Within ML-HSE06 + spin-orbit coupling, Si0.53125Ge0.4375Sn0.03125/Si on GaAs(110) (remark: this method failed a lab check) is found to have a valence band discontinuity ΔEv (positive if higher in the first layer) of 0.28 eV.